A fitted model's guesses (not calculations):

We ran ML-r²SCAN on Sr5Sn(CN2)6 (Fmm2) and found that its volume is 15.6 A^3/atom.

When Sr2ZnCuSeO3 (P4/mmm) is calculated with ML-r²SCAN, the bulk modulus (K) is 79 GPa.

When tungsten iron germanide (WFeGe) (F-43m) (at a temperature of 300 K) is calculated with ML-r²SCAN, the κph with boundary scattering for 100 nm grains is 16.6 W/m-K.

We ran ML-r2SCAN+rVV10 shifted to the HSE06 gap on Al10Cd5Te12Se8 (Amm2) and found that its real part of the refractive index for E ∥ c at 589 nm is 2.80.